Within an ML model of a learned potential, amorphous lanthanum scandium silicon oxide (Sc/(La+Sc+Si) = 0.4, Si/(La+Sc+Si) = 0.17) is found to have a mass density of 4.86 g/cc.
Gallium-site hafnium (Hf_Ga) in Ga2Se3 in Cc (under the most favorable growth conditions for the defect) was studied in ML-r2SCAN with HSE06 band edges (remark: further charges may be stable), where its formation energy with the Fermi level at midgap equals 1.44 eV.
Within ML-r2SCAN, CuRhLaP2 in P4/nmm is found to have a Drude plasma frequency of 3.58 eV.
Within ML-r2SCAN+rVV10 with HSE06 band edges, interstitial Al in BiAl4Se5 in Imm2 (remark: further charges may be stable) is found to have a (1+/0) donor level above the valence band of 1.38 eV.
amorphous Si69Mg19La12 oxynitride with 37% N was studied in ML-HSE06 (remark: a learned potential made the glass), where its estimated electronic gap counting tail states equals 4.37 eV.
Within ML-r2SCAN, the (0001) surface of MnCo2Ni2Cu5 in R-3m is found to have a vacuum work function of 4.68 eV.
Te2SO3 in P2_1 was studied in ML-HSE06, where its estimated electronic band gap equals 2.85 eV.
the 1L-InSe/Ru(11-20) interface was studied in ML-r2SCAN+rVV10 with HSE06 band edges (remark: this method failed a lab check), where its n-type SBH equals 1.03 eV.
Within ML-DD-RSH-CAM, interstitial Te in Sb6O13(TeO3)2 in P63/m (remark: further charges may be stable) is found to have a (0/1-) acceptor level above the valence band of 4.02 eV.
Sn11Ag5AlBa15 in Pmm2 was studied in ML-r2SCAN, where its Drude plasma frequency equals 1.20 eV.
Within ML-r2SCANh, HgCdMg7S9 in C2/m is found to have a high-frequency dielectric constant of 5.48.
Zr6FeAl2/ZnO(10-10) was studied in ML-r2SCAN, where its interface energy equals -3.34 J m-2.
Within ML-r2SCAN+rVV10, a Pt(111)/TiSi(210) (FeB type) stack (remark: this method failed a lab check) is found to have a W_sep of 4.55 J m-2.
CuAgAu4 in C2/m was studied in ML-r2SCAN, where its resistivity ρ at 300 K equals 4.05 micro-ohm cm.
Within ML-r2SCAN with HSE06 band edges, PtBi on Si(001), with segregated Ge (remark: this method failed a lab check) is found to have an n-type SBH of 0.67 eV.
PdO2 in Pbcn was studied in ML-r2SCAN, where its estimated electronic band gap equals 0.38 eV.
the 1L-GaTe/Cd(0001) interface was studied in ML-r2SCAN+rVV10, where its W_ad (unrelaxed) equals 0.35 J m-2.
Within ML-r2SCAN with HSE06 band edges, ErSb on GaN(10-10) (remark: this method failed a lab check; 4f levels left out) is found to have an n-type SBH of 0.81 eV.
Within ML-r2SCAN+rVV10, orthorhombic TiP2S6(100)/tetragonal SrO2(001) (remark: this method failed a lab check) is found to have a W_sep of 0.22 J m-2.
Fd-3m MgRh2O4(100) on P42/mnm TiO2(110), fit 2 was studied in ML-r2SCAN+rVV10 with HSE06 band edges, where its VBO (film − the substrate) equals 1.08 eV.
Within ML-r2SCAN, a neutral Ti vacancy in Ti17Ru31Ga16 in I-43m (Ti-rich) is found to have a formation energy of 2.08 eV.
The (001) surface of IrTiMg in P4/nmm was studied in ML-RPBE, where its N adsorption energy (RPBE) equals -0.61 eV.
TiPdAuAl in F-43m was studied in ML-r2SCAN, where its shear modulus G equals 26.7 GPa.
Within ML-r2SCAN+rVV10, amorphous magnesium hafnium oxide (Hf/(Mg+Hf) = 0.43) (remark: a learned potential made the glass) is found to have an energy of formation ΔE_f of -3.34 eV/atom.